Surrogate-model predictions

P6/mmm SrPd5(11-21) on P-1 Te3SeO8(001) was studied in ML-estimated r2SCAN+rVV10 (remark: this method failed a lab check: work of separation), where its work of separation equals 0.88 J/m².